README: all listed values are machine-learned estimates of what the stated method would give and should not be cited as calculations or measurements. Some random noise has been added.

We consider a pair made of Pt incorporated on the Ga sublattice and Sb incorporated on the As sublattice in CuAu-I ordered InGaAs2 (P-4m2, alloy with ordered site occupancy), for which the surrogate HSE06 binding energy (positive = bound) for neutral defects is 0.60 eV.
System: substitutional Ge on the Si site at the interface of Si (111) with an overlayer of TaRu (relaxed from COD 1523017) (remark: an idealized interface); functional: surrogate r²SCAN; segregation energy: about 0.2 eV.
The surrogate r²SCAN number for the interface segregation energy (lowest-energy interface site minus semiconductor bulk site) of an extra Sc atom between lattice sites at the buried interface of LuSi-covered SiGe (001) (remark: an idealized interface) is about -1.5 eV.
As for Cu at an interstitial site at an interface site in the Eu/Si (001) stack (remark: an idealized interface), the dopant segregation energy (positive if the dopant prefers the semiconductor interior to every interface site) with surrogate r²SCAN comes out at about -3.7 eV.
The E<sub>b</sub> (neutral defects, energy cost of separating the pair) for the vacancy–cobalt complex (VS–CoZn) in cubic SZn, according to surrogate HSE06, is 1.4 eV.
For As on Si's site next to Cd on Ge's site in zinc-blende SiGe (F-43m, an ordered alloy), the binding energy (positive if they attract) (between neutral defects) expected from surrogate HSE06 is 1.8 eV.
Based on surrogate r²SCAN, the interface segregation energy (lowest-energy interface site minus semiconductor bulk site) for a single P atom replacing Si at the interface that Si (001) forms with Y$_2$O$_3$ (remark: an idealized interface; a learned potential made the glass) is estimated at about -0.9 eV.
Applied to an interstitial Na atom at the buried interface of La$_{0.9}$Ga$_{0.1}$O$_{1.5}$-covered SiGe (001) (remark: an idealized interface; a learned potential made the glass), surrogate r²SCAN gives the dopant segregation energy (best interface site relative to the semiconductor interior, negative if the interface is preferred) as about -3.0 eV.
For reference, the surrogate r2SCAN+rVV10 film-substrate work of separation (including relaxation, with the impurity remaining on the surface where it is more stable) for an interface holding 0.17 ML of Zr between Ag (001) and fluorite-structured BaF$_2$ (111) (remark: this method failed a lab check: a work of adhesion's change between two substrates) is 1.1 J/m^2.
If you need the segregation energy for an interface between NbGe$_2$ and Si (110) containing substitutional Zn on the Si site (remark: an idealized interface), surrogate r²SCAN gives -1.8 eV.
System: a single Mg atom replacing Si at the junction of TaYO$_4$ and Si (001) (remark: an idealized interface; a learned potential made the glass); functional: surrogate r²SCAN; best-site segregation energy (interface minus semiconductor interior): -1.9 eV.
